Formula & Symmetry & Theory & Shear modulus [GPa] \\
\hline
CuMg$_2$O$_3$ & Immm & ML-r2SCAN+U & 102 \\